Surrogate-model predictions

baddeleyite-type HfO2, 1NN complex of Be substituting for Hf with a single Cu atom replacing Hf by ML-predicted HSE06 (remark: shallow levels aren't counted) -> position of the +1/0 level above the VBM 0.56 eV
monoclinic ZrO2, Li atom occupying a Zr site next to Mg in place of one Zr atom by ML-estimated HSE06 (remark: shallow levels aren't counted) -> thermodynamic charge transition level (-3/-5) from the valence band 2.37 eV